Approximate values: calculated results with some random noise added.

In this work, the electron barrier for Ca5Sb3 on GaN(000-1) (remark: this method failed its lab check) at the approximate r2SCAN with HSE06 band edges level is about 1.00 eV.
The approximate r2SCAN migration barrier (along [0 0 1]) for migration of the boron interstitial in rutile TiO2 (P42/mnm, triply positive) is 0.48 eV.
The predicted electron barrier for Pb on BP(001) (remark: this method failed a lab check: a barrier's change between two contacts on one III–V crystal; this method failed a lab check: a barrier's change between two nitrides or other such compounds on Si or Ge), using approximate r2SCAN with HSE06 band edges, is 1.16 eV.
Note on a nitrogen–vacancy defect pair (N_O–V_O) in ZrHfO4 (Pc, alloy in an ordered configuration) (remark: a level of N_O–v_O may be missing): binding energy (positive if they attract) (between neutral defects) with approximate HSE06 is about 2.15 eV.
With the approximate r2SCAN functional, the binding energy (positive if they attract) (N_O(+1) + Sn_In(+1) → N_O–Sn_In(+2)) for N on O's site next to Sn on In's site in bixbyite In2O3 (Ia-3) works out to about 0.3 eV.
